Output of a DFT surrogate for real and hypothetical materials (not simulated directly).

Task: estimate the ML-DFT (r2SCAN) result for amorphous SiO2/HfO2 with an oxide layer of 75% Sr and 25% W (remark: a learned potential made the glass; this method failed a lab check; the HfO2 is largely crystalline).
Answer: threshold shift -0.915 V

Task: estimate the ML-DFT (r2SCAN) result for Rh2PtZn3TiY2 (P42/nnm).
Answer: bulk modulus 123 GPa

Q: What does ML-r²SCAN+rVV10 give for a-Zr0.6Hf0.23Nb0.17Ox (remark: a learned potential made the glass)?
A: The formation energy is -3.53 eV/atom.

Task: estimate the ML-r²SCAN with HSE06 band edges result for SiGe (001) with an AuSn overlayer (remark: this method failed a lab check).
Answer: electron barrier 0.79 eV

Q: What does ML-DFT (r2SCAN) give for a neutral Mg vacancy in intermetallic Ba2Mg16Pd (R3m) (Mg-rich)?
A: The formation energy is 0.80 eV.

Task: estimate the ML-r²SCAN+rVV10 with HSE06 band edges result for a RuO2 (110) contact to single-layer WSi2N4 (remark: this method failed a lab check).
Answer: electron barrier 2.06 eV

Task: estimate the ML-DFT (r2SCAN) result for Cs4Tl9Zn2P3O16 (C2/c).
Answer: hole mass 2.94 m_e

Q: What does ML-RPBE give for a (113)-oriented surface of hafnium titanium niobium carbide Hf3Ti2Nb9C21 (Fmmm)?
A: The adsorption energy of H by RPBE is -0.30 eV.

Q: What does ML-r²SCAN+rVV10 give for Al9In7Sn14BiO47 (P1)?
A: The formation energy is -2.16 eV/atom.

Task: estimate the ML-r²SCAN with HSE06's shift result for a-Zn0.69Si0.18Ta0.13Ox (remark: a learned potential made the glass; this method failed a lab check).
Answer: estimated Tauc gap 3.75 eV

Task: estimate the ML-r²SCAN+rVV10 result for Ca4SiTe3 (P63/mmc).
Answer: bulk modulus 40.8 GPa

Q: What does ML-r²SCAN+rVV10 give for Au2InTe2 (I4/mmm)?
A: The formation energy is -0.08 eV/atom.